Machine-learning estimates, not calculations

Task: estimate the ML-r2SCAN+rVV10 result for a film of CaCrO4 (101) on Li2CeP2 (0001).
Answer: separation work 0.96 J m⁻²

Task: estimate the ML-r2SCAN+rVV10 result for a film of ScPd3 (111) on Nb2O5 (100) (remark: this method failed a lab check: work of separation).
Answer: separation work 1.63 J m⁻²

Q: What does ML-r2SCAN+rVV10 give for a film of RbBr (100) on BiOCl (001)?
A: The separation work is 0.17 J m⁻².

Q: What does ML-r2SCAN+rVV10 give for a film of monoclinic MoO2 (10-1) on K2Pt (110) (remark: this method failed a lab check: work of separation)?
A: The separation work is 0.95 J m⁻².

Task: estimate the ML-r2SCAN+rVV10 result for P63/mmc Re(0001) on Pnma FeB(110).
Answer: separation work 4.64 J m⁻²

Task: estimate the ML-r2SCAN+rVV10 result for a film of hexagonal NbN (10-10) on RbHoSe2 (10-14) (remark: this method failed a lab check: work of separation).
Answer: separation work 0.56 J m⁻²

Task: estimate the ML-r2SCAN+rVV10 result for a film of Ni2In3 (01-11) on K (111).
Answer: separation work 0.96 J m⁻²

Task: estimate the ML-r2SCAN+rVV10 result for a film of MgSe2 (100) on NdOCl (001).
Answer: separation work 0.35 J m⁻²

Q: What does ML-r2SCAN+rVV10 give for a film of Hf5Ge3 (0001) on TaAs2 (20-1)?
A: The separation work is 2.82 J m⁻².

Task: estimate the ML-r2SCAN+rVV10 result for Cmcm YGe3(010) on P-3m1 BaMg2P2(0001) (remark: this method failed a lab check: work of separation).
Answer: separation work 1.43 J m⁻²

Q: What does ML-r2SCAN+rVV10 give for I4/mmm Sr2ZnN2(110) on I41/a CaWO4(101)?
A: The separation work is 1.23 J m⁻².

Q: What does ML-r2SCAN+rVV10 give for a film of HfH2 (101) on HfSi (001)?
A: The separation work is 2.29 J m⁻².

Task: estimate the ML-r2SCAN+rVV10 result for a film of Pd4S (110) on FeNi (001).
Answer: separation work 3.76 J m⁻²

Task: estimate the ML-r2SCAN+rVV10 result for Zr (0001) in contact with YB2 (10−11) (remark: this method has passed no lab check, and failed one on pairs that react).
Answer: ideal work of separation (W_sep) 3.16 J m⁻²

Task: estimate the ML-r2SCAN+rVV10 result for a film of InAs (110) on trigonal SiO2 (10-11).
Answer: separation work 1.12 J m⁻²

Q: What does ML-r2SCAN+rVV10 give for a film of Na (100) on Ba2PCl (10-14) (remark: this method failed a lab check: work of separation)?
A: The separation work is 0.36 J m⁻².